Estimates, from a fitted model

compound | ML-estimated band gap [eV]
Ag2Te0.25S0.75 0.60
Ia$\bar{3}$ HfO$_{8}$Se$_{3}$ 4.79
K6CuW3Ge2O17 2.79
CsI$_{3}$O$_{13}$P$_{2}$ 4.05
GaSb$_{0.26}$P$_{0.74}$ 1.75
Bi1.9Ga0.1S3 1.28
Pb$_{0.99}$Tl$_{0.01}$S 0.43
Gd4AlSbS9 2.32